Properties predicted by machine learning for possibly hypothetical materials (not calculations).

Formula & Symmetry & Case & Theory & Remark & Result \\
\hline
CaPdPtIn & P63mc & - & ML-DFT-r2SCAN & - & modulus of rigidity 28.1 GPa \\
Mg$_{3}$SeS$_{2}$ & Cc & - & ML-DFT-r2SCAN & - & isotopically pure average lattice thermal conductivity at 300 K (r2SCAN, BTE) 14.4 W/m-K \\
Ba2PbSe4 & Ama2 & (100) surface, from the bulk band edges & ML-DFT-HSE06 & - & ionization potential 5.05 eV \\
ScSe & P4$_{2}$/mmc & - & ML-DFT-PBEsol & - & intrinsic resistivity at 300 K 51 μΩ-cm \\
Te$_{5}$As$_{2}$Pd$_{3}$Se$_{5}$ & P6$_{3}$/mmc & - & ML-DFT-r2SCAN & - & plasma frequency 2.26 eV \\
Ni (111)/α-In$_{2}$Se$_{3}$ monolayer (tetrahedral In down) contact & - & - & ML-r²SCAN+rVV10 with HSE06 band edges & this method failed a lab check & Schottky barrier to the conduction band 0.25 eV \\
InAm$_{2}$SbO$_{7}$ & Imma & - & ML-DFT-r2SCAN & - & effective mass (holes) 4.4 m_0 \\
ScCrCo$_{2}$ & P4/mmm & - & ML-DFT-r2SCAN & - & formation enthalpy -0.02 eV atom⁻¹ \\
TiC (100)/GaTe monolayer contact & - & - & ML-r²SCAN+rVV10 with HSE06 band edges & this method failed a lab check & Schottky barrier to the conduction band 0.91 eV \\
Al0.0625Ga0.9375As0.0625Sb0.9375/AlAs0.8125P0.1875 on GaAs(001) & - & - & ML-HSE06 + SOC & this method failed a lab check & E$_{c}$(AlAs$_{0.8125}$P$_{0.1875}$) - E$_{c}$(Al$_{0.0625}$Ga$_{0.9375}$As$_{0.0625}$Sb$_{0.9375}$) -0.16 eV \\
Mn$_{3}$Y$_{8}$Ga$_{5}$ & R$\bar{3}$ & - & ML-DFT-PBEsol & - & intrinsic resistivity at 300 K 208 μΩ-cm \\
W (110) [Pm$\bar{3}$n]/cubic Li$_{2}$S (111) & - & - & ML-r²SCAN+rVV10 with HSE06 band edges & this method failed a lab check & Schottky barrier to the conduction band 1.17 eV \\
crystalline Sb$_{3}$Cu/HfSiO$_{4}$ & - & - & ML-DFT-r2SCAN & a learned potential made the glass & unrelaxed W$_{sep}$ 0.21 J m⁻² \\
CsRbKAuPb$_{3}$Zn & Pc & - & ML-G0W0 with spin-orbit coupling & - & predicted electronic band gap 0.87 eV \\
Sc$_{9}$Si$_{4}$Mo$_{2}$C$_{4}$(2 2 1) surface & C2/c & - & ML-RPBE & - & E$_{ads}$ of CO (RPBE) -2.19 eV \\
Sc$_{5}$Si$_{3}$ on a BP (001) substrate & - & - & ML-r²SCAN with HSE06 band edges & this method failed a lab check & Schottky barrier to the conduction band 0.77 eV \\
LaCr$_{3}$N & Pm$\bar{3}$m & - & ML-DFT-r2SCAN & - & intrinsic resistivity at 300 K 53 μΩ-cm \\
CuSnBi & C2/m & - & ML-r²SCAN+rVV10 & - & predicted electronic band gap 0.00 eV \\
ScHfC$_{2}$N$_{5}$(1 0 $\bar{1}$) surface & P$\bar{1}$ & from the bulk band edges & ML-DFT-r2SCAN & - & ionization potential 6.19 eV \\
AcSc(BO$_{3}$)$_{2}$ & R$\bar{3}$ & - & ML-r²SCANh & without LO-TO splitting & ω$_{max}$(Γ) 1242 cm⁻¹ \\
tetragonal BaSrTi$_{2}$O$_{6}$ (110) [perovskite (100)] on an orthorhombic AlInN$_{2}$ (100) [wurtzite (11-20)] substrate & - & - & ML-r²SCAN+rVV10 with HSE06 band edges & - & E$_{v}$(BaSrTi$_{2}$O$_{6}$) - E$_{v}$(AlInN$_{2}$) -1.22 eV \\
BaSb$_{2}$F$_{12}$(1 $\bar{1}$ 1) surface & P$\bar{1}$ & from the bulk band edges & ML-r²SCAN+rVV10 & - & ionization potential 10.81 eV \\
amorphous Mo54Si46 & - & - & ML-DFT-r2SCAN & a learned potential made the glass; the modulus is about 15% above a fully relaxed glass's & tensile modulus 204 GPa \\
In0.5625Ga0.4375As/Hg0.25Mg0.75Se on InP(001) & - & - & ML-HSE06 + SOC & this method failed a lab check & E$_{c}$(Hg$_{0.25}$Mg$_{0.75}$Se) - E$_{c}$(In$_{0.5625}$Ga$_{0.4375}$As) 0.40 eV \\
Sn(OH)Br(1 0 2) surface & I$\bar{4}$ & - & ML-DFT-r2SCAN & - & surface energy 0.13 J m⁻² \\
P$_{0.7}$Ga$_{0.3}$O$_{2.2}$ gate dielectric on GaN & - & - & ML-r²SCAN with hybrid band edges & a learned potential made the glass; this method failed a lab check & ΔE$_{c}$ (P$_{0.7}$Ga$_{0.3}$O$_{2.2}$ minus GaN) 3.77 eV \\
TiYAu$_{4}$ & P4/mmm & - & ML-DFT-r2SCAN & - & plasma frequency 3.15 eV \\
GdBi$_{2}$O$_{4}$I(1 0 2) surface & P4/mmm & from the bulk band edges & ML-DFT-r2SCAN & - & ionization potential 5.78 eV \\
Tl$_{2}$SiF$_{6}$ & Fm$\bar{3}$m & - & ML-DFT-r2SCAN & - & static k value 12.1 \\
Ag$_{2}$GaBS$_{4}$ & I$\bar{4}$ & point defect $\mathrm{Si_{B}}$ & ML-DFT-HSE06 & further charges may be stable & (+/0) charge transition level above the VBM 2.59 eV \\
InSi$_{8}$P & R3m & Si-site vanadium & an ML model of the study of a defect (r²SCAN, against HSE06's band edges) & further charges may be stable & defect formation energy for a midgap Fermi level, minimized over the allowed atomic chemical potentials 2.80 eV \\
melt-quenched amorphous Si$_{0.83}$Sc$_{0.17}$O$_{1.322}$N$_{0.395}$ & - & - & ML-DFT-r2SCAN & a learned potential made the glass & predicted electronic gap counting tail states 3.36 eV \\